# Approximate values from a learned model for materials that may not exist (not first-principles results)

formula, case, functional, E_f [eV]
stannite InZn₂CuSe₄, "neutral vacant selenium site, Se-rich conditions", ML-r2SCANh, 2.98